# Output of a DFT surrogate for possibly hypothetical materials (not simulated directly)

When a V_{Cd} center in CdCs4MgPb2 (P21/c) is calculated with ML-r²SCAN with HSE06 band edges (remark: further charges may be stable), the (1+/0) defect level above the top of the valence band is 0.3 eV.

We ran ML-r2SCAN meta-GGA on the (211) surface plane of Au2MgScSn2 (P-4m2) and found that its surface energy γ is 1.1 J/m^2.

When the (010) surface plane of CdCsNdS3 (Cmcm) is calculated with ML-r²SCAN+rVV10 (remark: 4f levels left out), the E_vac − E_VBM is 3.6 eV.

We ran an ML model of a dielectric-dependent hybrid with spin–orbit coupling on the junction between β-(Al0.75Ga0.25)2O3 and β-(Al0.75In0.25)2O3 on β-AlGaO3(010) (remark: this method failed a lab check) and found that its VBO (β-Al1.5Ga0.5O3 relative to β-Al1.5In0.5O3) is 0.1 eV.